# Approximate values from a learned model for materials that may not exist (not first-principles results)

ML-r2SCAN predicts that the (111) surface of Ba₃Hg₈Sn₃ (C2/m, No. 12) has a surface energy σ of 0.48 J/m2.